Estimates for ideal, clean interfaces

Pb(001) on Ni2Si(101) (Co2Si structure) was studied in ML-predicted r²SCAN+rVV10 (remark: this method has passed no lab check, and failed one on pairs that react), where its interfacial cleavage energy equals 1.75 J m⁻².
orthorhombic nickel germanide (101)/rhombohedral bismuth triiodide (011̄2) was studied in ML-predicted r²SCAN+rVV10 (remark: this method failed a lab check: work of separation), where its work of separation (WoS) equals 1 J m⁻².
Within ML-predicted r²SCAN+rVV10, P42/mnm ZnF2(101) on P3121 Te(10-10) is found to have a work of separation (WoS) of 0.3 J m⁻².
Within ML-predicted r²SCAN+rVV10, P4/nmm CuMnAs(001) on I4mm Pb2ZrTiO6(110) [perovskite (100)] (remark: this method failed a lab check: work of separation) is found to have a work of separation (WoS) of 1.46 J m⁻².
tetragonal tin dioxide (100)/cubic rubidium selenide (110) was studied in ML-predicted r²SCAN+rVV10, where its work of separation (WoS) equals 0.8 J m⁻².
Within ML-predicted r²SCAN+rVV10, orthorhombic Ag₂BaSnSe₄ (010)/α-GaGeTe (0001) is found to have a work of separation (WoS) of 0.25 J m⁻².
cubic hafnium carbide (100)/tetragonal tin dioxide (100) was studied in ML-predicted r²SCAN+rVV10 (remark: this method failed a lab check: work of separation), where its work of separation (WoS) equals 1.78 J m⁻².
Within ML-predicted r²SCAN+rVV10, P6222 NbGe2(10-10) on R-3m KHoS2(10-14) (remark: this method failed a lab check: work of separation) is found to have a work of separation (WoS) of 1.11 J m⁻².
the Al-terminated Ta₂AlC (0001)–CuAu (101) interface was studied in ML-predicted r²SCAN+rVV10 (remark: this method has passed no lab check, and failed one on pairs that react), where its interfacial cleavage energy equals 3.11 J m⁻².
Within ML-predicted r²SCAN+rVV10, cubic zinc sulfide (100)/tetragonal barium hydride iodide (001) is found to have a work of separation (WoS) of 0.22 J m⁻².
the titanium nitride (110)–ruthenium aluminide (110) interface was studied in ML-predicted r²SCAN+rVV10 (remark: this method has passed no lab check, and failed one on pairs that react), where its interfacial cleavage energy equals 3.66 J m⁻².
B2 HoRh (111)/hexagonal vanadium aluminum carbide (0001) was studied in ML-predicted r²SCAN+rVV10, where its work of separation (WoS) equals 4.31 J m⁻².
Within ML-predicted r²SCAN+rVV10, rutile ruthenium dioxide (110)/cubic MgSe₂ (110) (remark: this method failed a lab check: work of separation) is found to have a work of separation (WoS) of 1.91 J m⁻².
Within ML-predicted r²SCAN+rVV10, the Sn-terminated titanium tin carbide (0001)–sodium (110) interface (remark: this method has passed no lab check, and failed one on pairs that react) is found to have an interfacial cleavage energy of 1.4 J m⁻².
trigonal SrMg₂Bi₂ (101̄1)/trigonal CaCd₂Sb₂ (101̄1) was studied in ML-predicted r²SCAN+rVV10, where its work of separation (WoS) equals 1.04 J m⁻².
trigonal Ti₃O (101̄0)/tetragonal Ir₃Si (101) was studied in ML-predicted r²SCAN+rVV10, where its work of separation (WoS) equals 4.88 J m⁻².
cubic V₃Sb (111)/rhombohedral sodium yttrium sulfide (0001) was studied in ML-predicted r²SCAN+rVV10 (remark: this method failed a lab check: work of separation), where its work of separation (WoS) equals 1.24 J m⁻².
I41md NbAs(001) on I4/mmm WSi2(001) was studied in ML-predicted r²SCAN+rVV10, where its work of separation (WoS) equals 4.49 J m⁻².
cubic AuZn (110)/tetragonal magnesium hydride (100) was studied in ML-predicted r²SCAN+rVV10 (remark: this method failed a lab check: work of separation), where its work of separation (WoS) equals 1.12 J m⁻².
Within ML-predicted r²SCAN+rVV10, cubic HoTl (111)/hexagonal scandium diboride (112̄0) is found to have a work of separation (WoS) of 2.75 J m⁻².
Pt(111) on LaAlO3(11−20) (rhombohedral perovskite structure) was studied in ML-predicted r²SCAN+rVV10 (remark: this method failed a lab check: a work of adhesion's change between two substrates), where its interfacial cleavage energy equals 1.29 J m⁻².
Within ML-predicted r²SCAN+rVV10, orthorhombic SrNbO₃ (010)/cubic MgAu (111) is found to have a work of separation (WoS) of 1.7 J m⁻².
Within ML-predicted r²SCAN+rVV10, orthorhombic FeAl₆ (001)/fcc copper (111) is found to have a work of separation (WoS) of 2.93 J m⁻².
Within ML-predicted r²SCAN+rVV10, tetragonal tetrapalladium sulfide (001)/cubic ScPd₃ (110) is found to have a work of separation (WoS) of 3.74 J m⁻².
cubic gallium nitride (110)/cubic lithium bromide (110) was studied in ML-predicted r²SCAN+rVV10, where its work of separation (WoS) equals 0.75 J m⁻².
Within ML-predicted r²SCAN+rVV10, cubic ScPt₃ (100)/cubic cadmium sulfide (110) (remark: this method failed a lab check: work of separation) is found to have a work of separation (WoS) of 1.79 J m⁻².
α-B₆O (101̄1)/tetragonal magnesium fluoride (101) was studied in ML-predicted r²SCAN+rVV10, where its work of separation (WoS) equals 1.82 J m⁻².
tetragonal yttrium phosphate (100)/hexagonal Al₅C₃N (0001) was studied in ML-predicted r²SCAN+rVV10, where its work of separation (WoS) equals 0.98 J m⁻².
orthorhombic Ru₅Si₃ (010)/anti-ThCr2Si2-type Gd₂BiO₂ (001) was studied in ML-predicted r²SCAN+rVV10, where its work of separation (WoS) equals 3.25 J m⁻².
Within ML-predicted r²SCAN+rVV10, cubic zinc sulfide (110)/tetragonal HgCdTe₂ (100) [zincblende (110)] is found to have a work of separation (WoS) of 0.28 J m⁻².
P6/mmm AlB2(10-12) on P63/mcm Zr5Al3C(10-10) was studied in ML-predicted r²SCAN+rVV10, where its work of separation (WoS) equals 3.33 J m⁻².
Within ML-predicted r²SCAN+rVV10, trigonal hafnium ditelluride (0001)/orthorhombic cobalt monoboride (001) is found to have a work of separation (WoS) of 0.96 J m⁻².